Crystal, Space group, Theory, Bulk modulus [GPa]
Y4Lu8Ga3Ir4Pt8, C2/m, ML-DFT (r2SCAN), 123